Mn7BeSi8Sb14As2 (I-42d), chromium-for-manganese substitution by ML-HSE (remark: further charges may be stable) → transition level above valence band (+1/0) 0.2 eV
K2YbMgAs2 (P-1), ytterbium vacancy by ML-r2SCAN+rVV10 with HSE06 band edges (remark: further charges may be stable) → transition level above valence band (+1/0) 0.4 eV
Hg4BeTe5 (I-4), tellurium interstitial by ML-HSE (remark: further charges may be stable) → transition level above valence band (+1/0) 0.3 eV
SnGeO4 (I4_1md), fluorine-for-oxygen substitution by ML-r2SCAN with HSE06 band edges (remark: further charges may be stable) → transition level above valence band (+1/0) 3.0 eV
Ca2LaNbO6 (R3), zirconium-for-lanthanum substitution by ML-DD-RSH-CAM (remark: further charges may be stable) → transition level above valence band (+1/0) 5.3 eV
Y6SO12 (R-3), oxygen interstitial by ML-HSE (remark: further charges may be stable) → transition level above valence band (+1/0) 0.8 eV
Hg2GeO4 (Fddd), antimony-for-germanium substitution by ML-HSE (remark: further charges may be stable) → transition level above valence band (+1/0) 2.3 eV
AgRhF4 (C2/c), fluorine vacancy by ML-r2SCAN with HSE06 band edges (remark: further charges may be stable) → transition level above valence band (+1/0) 1.0 eV
Sr5SiSb2 (Pnma), interstitial Si by ML-HSE (remark: further charges may be stable) → transition level above valence band (+1/0) 0.4 eV
BiIn2GaS6 (P2_1/m), manganese-for-gallium substitution by ML-r2SCAN+rVV10 with HSE06 band edges (remark: further charges may be stable) → transition level above valence band (+1/0) 0.7 eV
Cu2CdGeTe2S2 (C2), lanthanum-for-copper substitution by ML-r2SCAN with HSE06 band edges (remark: further charges may be stable) → transition level above valence band (+1/0) 0.9 eV
ScSbO4 (I4_1md), scandium vacancy by ML-r2SCAN with HSE06 band edges (remark: further charges may be stable) → transition level above valence band (+1/0) 1.0 eV